# Predictions of a model fitted to DFT for materials that may not exist

[ML-HSE06 hybrid DFT] monoclinic BaMn4O8 (P21/c): lead of parallel spins over the best other order = -21 meV per magnetic atom
[ML-r2SCAN meta-GGA] TaFe17PdPt3 (P-4m2): bulk over shear modulus = 2.70
[ML-r2SCAN meta-GGA] PdSO (P-31m): sunlight absorbed by an opaque piece = 52.4 %
[ML-r2SCAN+rVV10] monoclinic Cs2SnO2S (C2/m): distance to the next valence band = 0.018 eV
[ML-r2SCAN+U] rhombohedral Mn3W(CrO4)6 (R3): elastic constant (C13) = 20 GPa
[ML-HSE06 + spin-orbit coupling] Al0.1875Ga0.8125As0.625P0.375/ZnSe grown on GaAs(110): estimated second layer's gap = 2.34 eV
[ML-r2SCAN meta-GGA] hexagonal Mn2Zn3Ge (P63/mmc): Poisson ratio = 0.254
[ML-r2SCAN + spin-orbit coupling] orthorhombic Ba5As2O4S8 (Cmce): valence spin splitting coefficient α = 0.0000 eV Å
[ML-r2SCAN meta-GGA] hexagonal Ba2Ca4Zn9GaO18 (P-6m2): Poisson ratio = 0.329
[ML-r2SCAN+rVV10] Ta4Cr4FeSbSe4 (P21/m): states at Fermi level with spin-orbit coupling = 0.324 per eV per atom
[ML-r2SCAN meta-GGA] Ca3La3In10Ir4 (P3m1): states at Fermi level = 0.488 per eV per atom
[ML-r2SCAN meta-GGA] triclinic Sc5Ni6Zn (P-1): interband ε2 (1.5 eV) = 14.1